# Approximate values from a learned model for known or invented materials (not first-principles results)

formula & space group & system & functional & ionization potential [eV] \\
\hline
Mg4ZnTe5 & I-4 & (101) surface & ML-r²SCAN & 5.91 \\